Estimates for ideal, clean interfaces

ML-r²SCAN+rVV10 run on MgPd(111) grown on BaAgP(0001) (remark: this method failed a lab check: work of separation) finished: work of separation = 1.05 J/m²
ML-r²SCAN+rVV10 run on ScCl3(0001) grown on Bi2Se3(0001) finished: work of separation = 0.16 J/m²